Machine-learning estimates, not calculations

4H-SiC (space group P63mc), Ag on Si's site next to B on C's site; ML-HSE06 (remark: shallow levels aren't counted); trap level E$_{t}$ − E$_{v}$ (2−/3−) 2.66 eV
beta-Si$_{3}$N$_{4}$ (space group No. 176), nearest-neighbor Zr$_\text{Si}$–In$_\text{Si}$ pair; surrogate HSE06; E$_{bind}$ (> 0 is attractive) for In$_\text{Si}^{+}$ + Zr$_\text{Si}^{0}$ -> (In$_\text{Si}$–Zr$_\text{Si}$)$^{+}$ 0.16 eV
low quartz (SiO$_{2}$), nearest-neighbor Cu$_\text{i}$–Vac$_\text{Si}$ pair; ML-predicted HSE06 (remark: shallow levels aren't counted); trap level E$_{t}$ − E$_{v}$ (−/2−) 5.02 eV
Ge, nearest-neighbor Cl$_\text{i}$–Te$_\text{Ge}$ pair; ML-estimated HSE06; E$_{bind}$ (> 0 is attractive) for Te$_\text{Ge}^{2+}$ + Cl$_\text{i}^{0}$ -> (Te$_\text{Ge}$–Cl$_\text{i}$)$^{2+}$ 0.08 eV
bixbyite In2O3 (space group Ia-3), Ge on In's site next to P on In's site; estimated HSE06; E$_{bind}$ (> 0 is attractive) for neutral pair from neutral constituents 0.36 eV
AlN, Vac$_\text{N}$-mediated Cl$_\text{N}$ diffusion, charge state +1; ML-estimated r²SCAN; migration barrier 5.07 eV
ZnSe (space group F-43m), Nb migration by the interstitial mechanism, zinc-blende, charge +1; ML-r²SCAN; migration barrier 1.13 eV
rhombohedral AlLaO$_{3}$, nearest-neighbor F$_\text{i}$–Cd$_\text{Al}$ pair; ML-predicted HSE06; E$_{bind}$ (> 0 is attractive) for Cd$_\text{Al}^{+}$ + F$_\text{i}^{+}$ -> (Cd$_\text{Al}$–F$_\text{i}$)$^{2+}$ 0.55 eV
ZnO, nearest-neighbor Vac$_\text{O}$–Y$_\text{Zn}$ pair; ML-predicted HSE06 (remark: shallow levels aren't counted); trap level E$_{t}$ − E$_{v}$ (3+/+) 1.13 eV
cubic diamond (C), nearest-neighbor B$_\text{C}$–Au$_\text{C}$ pair; ML-estimated HSE06; E$_{bind}$ (> 0 is attractive) for Au$_\text{C}^{+}$ + B$_\text{C}^{-}$ + h⁺ -> (Au$_\text{C}$–B$_\text{C}$)$^{+}$ 2.92 eV
rutile SnO2 (space group P42/mnm), As on Sn's site next to a vacancy of Sn; surrogate HSE06; E$_{bind}$ (> 0 is attractive) for neutral pair from neutral constituents 2.34 eV
tetragonal SnO (space group No. 129), As$_\text{i}$ diffusion, charge state -1; surrogate r²SCAN; migration barrier 0.95 eV